Calculated results with some random noise added

Q: What does approximate DFT-HSE06 give for the N<sub>O</sub>-Sc<sub>Zr</sub> associate in monoclinic zirconium(IV) oxide (P2<sub>1</sub>/c, monoclinic)?
A: The association energy for N<sub>O</sub><sup>2+</sup> + Sc<sub>Zr</sub><sup>-</sup> -> (N<sub>O</sub>-Sc<sub>Zr</sub>)<sup>+</sup> (positive means attraction) is 0.76 eV.

Task: estimate the approximate DFT-HSE06 result for the La<sub>Hf</sub>-V<sub>O</sub> associate in zircon-type hafnium(IV) silicate.
Answer: association energy for La<sub>Hf</sub><sup>0</sup> + V<sub>O</sub><sup>2+</sup> -> (La<sub>Hf</sub>-V<sub>O</sub>)<sup>2+</sup> (positive means attraction) 0.85 eV

Task: estimate the approximate DFT-HSE06 result for N on O's site next to Zr on In's site in bixbyite In2O3 (Ia-3) (remark: N_O–Zr_In(+3) has rearranged away from the named sites).
Answer: association energy for N<sub>O</sub><sup>2+</sup> + Zr<sub>In</sub><sup>+</sup> -> (N<sub>O</sub>-Zr<sub>In</sub>)<sup>3+</sup> (positive means attraction) -1 eV

Task: estimate the approximate DFT-HSE06 result for a fluorine dopant on a carbon site paired with a vanadium dopant on a silicon site in 4H-carborundum.
Answer: association energy for F<sub>C</sub><sup>3+</sup> + vanadium<sub>Si</sub><sup>0</sup> -> (F<sub>C</sub>-vanadium<sub>Si</sub>)<sup>3+</sup> (positive means attraction) 0.94 eV